Surrogate-model predictions

Within surrogate r²SCAN+rVV10, a P63/mmc Tb(0001)/Immm Ti3B4(001) junction is found to have a work of separation of 2.77 J/m2.

Within surrogate r²SCAN+rVV10, V2C(110) covered by Tl(0001) (remark: this method has passed no lab check, and failed one on pairs that react) is found to have a work of separation of 1.98 J/m2.